Estimates, from a fitted model

<!-- Sc5MnN6 ML-estimated energy gap: 2.61 electronvolts -->